1. Na2Zn2Si2O7 (Ama2): ML-r2SCAN meta-GGA me* 0.45 mₑ